Co2AgK3Br8 (P-3m1); ML-r2SCAN+U+rVV10 shifted to the HSE06 gap; refractive index at 589 nm: 1.8
V3Ti3N (Fd-3m); ML-DFT-r2SCAN; spin polarisation of current: 1 %
CoCa2B6O12 (R-3); ML-r2SCAN+U; vibrational free energy (298 K): 93 meV/atom
Np3ScB4 (Pmm2); ML-DFT-r2SCAN; resistivity times mean free path along worst axis: 46 ×10⁻¹⁶ Ω m²